## Zr2OSe3 [C2/m]
ML-r2SCAN shifted to the HSE06 gap results
Δn(λ → ∞): 0.40

## Rb4BeSb2 [R-3m, no. 166]
ML-r2SCAN+rVV10 shifted to the HSE06 gap results
Δn(λ → ∞): 0.33

## KNpN2 [C2/m]
ML-r2SCAN shifted to the HSE06 gap results
Δn(λ → ∞): 0.57

## RbBe2CrF8 [R-3]
ML-r2SCAN+U shifted to the HSE06 gap results
Δn(λ → ∞): 0.0040

## KUF6 [Pna21, no. 33]
ML-r2SCAN+U shifted to the HSE06 gap results
Δn(λ → ∞): 0.0174

## P15H12N2O6 [P-1, no. 2]
ML-r2SCAN+rVV10 shifted to the HSE06 gap results
Δn(λ → ∞): 0.142

## Ca2CuO2Br2 [P4/mnc, no. 128]
ML-r2SCAN+U shifted to the HSE06 gap results
Δn(λ → ∞): 0.208

## C18H18Bi2Br6Te4 [P-1, no. 2]
ML-r2SCAN shifted to the HSE06 gap with spin–orbit coupling results
Δn(λ → ∞): 0.45

## BaMo2SeS9 [P21, no. 4]
ML-r2SCAN shifted to the HSE06 gap results
Δn(λ → ∞): 0.221

## Na4Cr2CoSiSe8 [P-4m2, no. 115]
ML-r2SCAN shifted to the HSE06 gap results
Δn(λ → ∞): 0.29

## Rb2HgMg2Se4 [C2/m, no. 12]
ML-r2SCAN+rVV10 shifted to the HSE06 gap results
Δn(λ → ∞): 0.116

## LiYGeTe4 [I-4, no. 82]
ML-r2SCAN+rVV10 shifted to the HSE06 gap results
Δn(λ → ∞): 0.102

## GaInTiO5 [Cmc21, no. 36]
ML-r2SCAN+U shifted to the HSE06 gap results
Δn(λ → ∞): 0.066

## C2H10K4N2OPbS4 [P-1, no. 2]
ML-r2SCAN+rVV10 shifted to the HSE06 gap results
Δn(λ → ∞): 0.153

## Ti2F2AgN7O4 [P212121, no. 19]
ML-r2SCAN+rVV10 shifted to the HSE06 gap results
Δn(λ → ∞): 0.225

## K2TlGaF6 [R3]
ML-r2SCAN+rVV10 shifted to the HSE06 gap results
Δn(λ → ∞): 0.0082

## γ-lithium orthophosphate
ML-r2SCAN shifted to the HSE06 gap results
Δn(λ → ∞): 0.0049

## K2RbGa4SbAs4 [P3, no. 143]
ML-r2SCAN shifted to the HSE06 gap with spin–orbit coupling results
Δn(λ → ∞): 0.53

## NaLiBi2Cl8 [C2/m, no. 12]
ML-r2SCAN+rVV10 shifted to the HSE06 gap results
Δn(λ → ∞): 0.074

## I9H13Br2CoNTe2 [P-1, no. 2]
ML-r2SCAN+rVV10 shifted to the HSE06 gap results
Δn(λ → ∞): 0.195

## La4Hf3O8S4 [C2]
ML-r2SCAN shifted to the HSE06 gap results
Δn(λ → ∞): 0.031

## dysprosium orthoarsenate [Cmcm, no. 63]
ML-r2SCAN shifted to the HSE06 gap results
Δn(λ → ∞): 0.065

## C16H16I2O14Zn2 [C2, no. 5]
ML-r2SCAN+rVV10 shifted to the HSE06 gap results
Δn(λ → ∞): 0.245

## RaGeSiS4 [P21/m]
ML-r2SCAN+rVV10 shifted to the HSE06 gap results
Δn(λ → ∞): 0.106